# Predictions of a model fitted to DFT for possibly hypothetical materials

According to ML-r²SCAN with hybrid band edges, a-Hf0.9Ca0.1O1.9/GaN (remark: a learned potential made the glass; this method failed a lab check) has a CBO (Hf0.9Ca0.1O1.9 relative to GaN) of 1.93 eV. According to ML-HSE06, La4AsS2 in Cmcm has an estimated bandgap of 0.00 eV. According to ML-HSE06, a Br_S center in mercury sulfide in P3_221, No. 154 (remark: further charges may be stable) has a (+1/0) thermodynamic transition level above the valence band edge of 1.89 eV. According to ML-HSE06 + SOC, the AlAs1−xSbx (x = 0.375)/MgSe1−xTex (x = 0.125) interface (substrate: InP(001)) (remark: this method failed a lab check) has a CBO (MgSe0.875Te0.125 relative to AlAs0.625Sb0.375) of -0.04 eV. At the ML-HSE06 level, Hg6Se17S4 in P-3, No. 147 shows an optical permittivity ε_opt of 7.48. At the ML-r²SCAN+rVV10 level, BaPbSn in Pnma shows an estimated bandgap of 0.05 eV. According to ML-HSE06, Cd16Sb5As5Se2 in P4_2/nnm, No. 134 has an estimated bandgap of 0.37 eV. According to ML-HSEsol, Ga14B2Te3Se21 in P-1, No. 2 has an optical permittivity ε_opt of 6.51. According to ML-r2SCAN, antimony in copper at 450 K has a ΔG_seg (bulk → GB) of -0.75 eV. At the ML-r2SCAN level, Ga3BiO6 in R-3, No. 148 (remark: without LO-TO splitting) shows a highest Γ-point phonon frequency of 702 1/cm. At the ML-r²SCAN+rVV10 level, InGaO3(0001) on top of Cu2ZnSnS4(001), lattice match 2 (remark: this method failed a lab check) shows a work of interfacial separation of 0.93 J m⁻². According to an ML model of a dielectric-dependent hybrid + SOC, the β-(AlxGa1−x)2O3 (x = 0.625)/β-Al1.5In0.25Ga0.25O3 interface (substrate: β-Ga2O3(010)) (remark: this method failed a lab check) has a VBO (β-Al1.25Ga0.75O3 relative to β-Al1.5In0.25Ga0.25O3) of 0.13 eV. According to ML-r2SCAN, bismuth in molybdenum at 650 K has a ΔG_seg (bulk → GB) of -1.63 eV. At the ML-r²SCAN with HSE06 band edges level, the Fe/3C-SiC(001) interface (remark: this method failed a lab check) shows a barrier height ΦBn of 0.42 eV. At the ML-HSE06 level, YAlTeO6 in P-31c shows an estimated bandgap of 5.67 eV. At the ML-r²SCAN+rVV10 level, KEuSiSe4 in P2_1/m, No. 11 shows a bulk elastic modulus of 23.1 GPa.